formula; space group; system; method; remark; result
Cu15NbRh5Y9Zr6; P-6; -; ML-r2SCAN meta-GGA; -; 400–700 nm absorption cross section per volume of a sphere in water in the small-particle limit 17 μm²/μm³
Cs2LiScFeP2O10; P-1; -; ML-r2SCAN meta-GGA; -; modulus of elasticity in tension 62 GPa
BaN8OSi6; Imm2; substitutional carbon on the nitrogen site; ML-DD-RSH-CAM; further charges may be stable; Ec − ε(1−/0) 4.1 eV
Be3Bi; Pm-3m; -; ML-r2SCAN meta-GGA; -; interband part of Im ε(ω) at a photon energy of 5 eV 6.6
CPt3Te; Pc; -; ML-r²SCAN+rVV10; -; total DOS at the Fermi energy 0.40 per eV per atom
ZrNbAg; C2/m; -; ML-r2SCAN meta-GGA; -; Debye temperature 278 K
Ba2NpRb3S6; C2/m; -; ML-r²SCAN+rVV10; -; energy separation to the next conduction band of the same spin 0.0 eV
HISr; P2_1/m; -; ML-r²SCAN + SOC; -; r2SCAN Eg w/ SOC 3.6 eV
Ag4Rb2Te3; C2/m; -; ML-r2SCAN meta-GGA; -; magnetic moment 0.00 μ_B/atom
CsH2PdRb; Pbam; -; ML-r²SCAN+rVV10 shifted to the HSE06 gap; -; predicted energy difference ΔE (absorption onset minus band gap) 0.20 eV
Na3VS4; Pnma; -; ML-r²SCAN+rVV10; -; vl 4.2 km s⁻¹
Hf2NPdPr; P-1; -; ML-r2SCAN meta-GGA; -; density 11 g cm⁻³
CuLaZn2; Cmcm; -; ML-r2SCAN meta-GGA; -; daylight transmittance of a 10 nm film 19 %
Cu2InY6; Immm; -; ML-r2SCAN meta-GGA; -; transport spin polarization -2 %
Ge3Mn5O14Si; P-3; -; ML-HSE06 hybrid DFT; -; predicted direct band gap 3.2 eV
Sc2WCoRu4B2; P2/m; -; ML-r2SCAN meta-GGA; -; maximum atomic magnetic moment μ_max 1.2 μ_B